formula, theory, remark, work of separation [J/m²]
bilayer TiOBr, ML-r2SCAN+rVV10, this method failed a lab check, 0.23